Machine-learning estimates, not calculations

Within ML-HSE06, the Au_Si-Mg_Si pair in silicon is found to have an energy gain upon Au_Si(0) + Mg_Si(0) → Au_Si–Mg_Si(0) of 2.08 eV.
The Mg_Zn-W_Zn pair in InGaZnO4 (P2/m) (an ordered alloy) was studied in ML-HSE06, where its complex binding energy with E_F at mid-gap equals -0.05 eV.
Within ML-predicted HSE06, Y at a site normally held by Ga adjacent to interstitial C in wurtzite GaN is found to have a binding energy (attraction positive) for Y_Ga(0) + C_i(+1) → Y_Ga–C_i(+1) of 0.31 eV.
The C_In-H_i pair in bixbyite In2O3 was studied in estimated HSE06, where its binding energy of the 0 complex equals 1.32 eV.
The first-neighbour pair formed by Se substituting for O and C on the Zr sublattice in monoclinic ZrO2 (P21/c) was studied in ML-HSE06, where its stabilization energy of the pair in C_Zr(-2) + Se_O(0) → C_Zr–Se_O(-2) equals 1.81 eV.
Within surrogate HSE06, Se on O's site next to interstitial H in m-HfO2 is found to have a binding energy of the complex formed via Se_O(+6) + H_i(+1) → Se_O–H_i(+7) of -1.01 eV.
Ag on Al's site next to interstitial Cu in α-Al2O3 was studied in ML-predicted HSE06, where its binding energy when E_F lies at mid-gap equals 1.32 eV.
Within ML-HSE06, S substituting for O paired with Y at a Si site in α-quartz SiO2 is found to have a pair binding energy for a Fermi level at mid-gap of 0.52 eV.
Within estimated HSE06, As on the N site paired with an extra, interstitial N atom in wurtzite AlN is found to have a binding energy for E_F pinned at the conduction band's bottom of 0.45 eV.
Within ML-predicted HSE06, substitutional Ti on the Zn site and one H atom in an interstitial position side by side in wurtzite ZnO (P63mc) is found to have a fixed-charge binding energy (q = +1) of -0.34 eV.
Within ML-predicted HSE06, a single Cl interstitial with C occupying one O site as its nearest neighbour in rock-salt MgO is found to have a binding energy (positive if they attract) (C_O(+4) + Cl_i(+1) → C_O–Cl_i(+5)) of 0.42 eV.
A vacancy of C next to interstitial Co in 4H-SiC (P63mc) was studied in ML-predicted HSE06, where its binding energy (positive if they attract) (v_C(-1) + Co_i(0) → v_C–Co_i(-1)) equals 3.33 eV.